Predictions of a model fitted to DFT for possibly hypothetical materials (not first-principles results).

We ran ML-r²SCAN+rVV10 shifted to the HSE06 gap on Pb4Po3I2 [C2/m] and found that its ideal solar conversion efficiency of a 0.5 micron thick PV cell without phonon-assisted absorption is 23.4 %.
When Ca4Be2CuAg3F26 [P3m1] is calculated with ML-r²SCAN shifted to the HSE06 gap, the ideal solar conversion efficiency of a 0.5 micron thick PV cell without phonon-assisted absorption is 16.2 %.
When RbPaCl₆ [#166] is calculated with ML-r²SCAN+rVV10 shifted to the HSE06 gap, the ideal solar conversion efficiency of a 0.5 micron thick PV cell without phonon-assisted absorption is 0.1 %.
We ran ML-r²SCAN shifted to the HSE06 gap+SOC on KCa₁₂Sn₃Ge₃Au [#186] and found that its ideal solar conversion efficiency of a 0.5 micron thick PV cell without phonon-assisted absorption is 10.6 %.